Estimates, from a fitted model

Columns: ML-estimated temperature of fusion [kelvin]; ML-estimated characteristic Debye temperature [K]; ML-estimated total thermal conductivity [W/(m K)]
GdPtSn: 1939 240 11
P$_{3}$Zr$_{4}$: 2308 400 11
Pb$_{0.51}$Cd$_{0.49}$F$_{2}$: 1076 250 1.2
SiYb: 1672 290 15
In7S10: 1317 240 2.5
BaNi$_{2}$: 1161 180 11
Te$_{3}$Tl$_{2}$Zr: 1143 140 0.55
Br$_{21}$K$_{6}$Os$_{3}$Rb$_{2}$Tl: 715 120 0.42